These calculated values have been blurred a little, so none is exact

Compound, Space group, System, Method, Remark, Result
4H-SiC, -, Sc_Si–P_Si, approximate HSE06, -, binding energy (positive if they attract) (P_Si(+1) + Sc_Si(0) → P_Si–Sc_Si(+1)) 0.48 eV
α-Al2O3, "R-3c, #167", Mg_Al–C_O, approximate HSE06, C_O–Mg_Al(+5) may not be converged; C_O(+6) may not be converged, binding energy (positive if they attract) (C_O(+6) + Mg_Al(-1) → C_O–Mg_Al(+5)) 3.3 eV
wurtzite GaN, P63mc, Li on Ga's site next to interstitial H, approximate HSE06, -, binding energy (positive if they attract) (Fermi level at the valence band's top) 1.44 eV
HfO2, Pca21, Zr on Hf's site next to interstitial O, approximate HSE06, the host may rearrange around Zr_Hf–O_i(+2); the host may rearrange around O_i(+2), binding energy (positive if they attract) (Fermi level at the host's own trapped hole's level) 0.23 eV
monoclinic ZrO2, -, Cl_O–Al_Zr, approximate HSE06, -, transition level above valence band (0/-1) 5.41 eV